Q: What does ML-r2SCAN+rVV10 give for BaBeClInO3 (space group P4/nmm, no. 129)?
A: The formation energy is -2.54 eV per atom.

Task: estimate the ML-r2SCAN+U and HSE06 result for Ba2Cl2CoO2 (space group I4/mmm, no. 139).
Answer: static dielectric constant 11.7

Task: estimate the ML-r²SCAN result for B2CoMg (space group Pnma, no. 62).
Answer: formation energy -0.16 eV per atom

Task: estimate the ML-r²SCAN result for melt-quenched amorphous gallium zirconium zinc oxide (Ga0.41Zr0.33Zn0.26O1.535) (remark: a learned potential made the glass).
Answer: static dielectric constant 16.0

Q: What does ML-r²SCAN give for the (010) facet of AgAl2Gd2InSn2 (space group C222, no. 21)?
A: The surface energy is 0.92 J/m².

Q: What does ML-r²SCAN give for crystalline Ti3Mo on amorphous ZrO2 (remark: a learned potential made the glass; this method failed a lab check)?
A: The effective work function is 3.60 eV.

Q: What does ML-r2SCAN+rVV10 with HSE06 band edges give for v_{Ca} in BiCa3P (space group R-3c, no. 167) (in the growth environment that most promotes this defect) (remark: further charges may be stable)?
A: The formation energy with Fermi level in mid gap is 1.77 eV.

Q: What does ML-r²SCAN give for the SnTa/a-ZrO2 interface, with 7 O/nm² at the interface (remark: a learned potential made the glass; this method failed a lab check)?
A: The effective work function is 4.28 eV.

Q: What does ML-r²SCAN give for Ca6In2N (space group Fm-3m, no. 225)?
A: The phonon-limited resistivity at 300 K is 40.7 μΩ cm.

Task: estimate the ML-r2SCAN+rVV10 with HSE06 band edges result for a NbPd3 (112) (I4/mmm) contact on LaYO3 (110) (Pnma) (remark: this method failed a lab check).
Answer: electron barrier 2.87 eV

Task: estimate the ML-r²SCAN result for a-SiO2/a-HfO2 (oxide layer: 75% Ra + 25% V) (remark: a learned potential made the glass; this method failed a lab check; the HfO2 is largely crystalline).
Answer: threshold shift -1.015 V

Task: estimate the ML-r²SCAN result for MnTe2Zn (space group P-4m2, no. 115).
Answer: static dielectric constant 9.7

Task: estimate the ML-r2SCAN+rVV10 with HSE06 band edges result for CuZn (110)/CdF2 (110).
Answer: electron barrier 0.55 eV

Q: What does ML-r²SCAN give for Bi3O7Te (space group C2221, no. 20)?
A: The shear modulus is 45.4 GPa.

Task: estimate the ML-r2SCAN+rVV10 result for melt-quenched amorphous Se-As-Ge-Sb (32 at.% As, 6 at.% Ge and 6 at.% Sb, balance Se) (remark: a learned potential made the glass).
Answer: formation energy -0.08 eV/atom

Task: estimate the ML-r²SCAN result for AlO6ScY2 (space group P21/c, no. 14).
Answer: electronic permittivity 4.12